Neural-network predictions for possibly hypothetical materials:

With ML-HSE, we obtain for FrYTe2 (space group #166) a predicted E_g of 1.91 eV.

With ML-DD-RSH-CAM with spin-orbit coupling, we obtain for AgZn2GaO4 (space group #31) a predicted E_g of 3.04 eV.